# Surrogate-model predictions for possibly hypothetical materials

formula & symmetry & method & formation energy from the elements [eV per atom] \\
\hline
La3NiGa3Sn2 & P-62m & ML-r2SCAN meta-GGA & -0.7 \\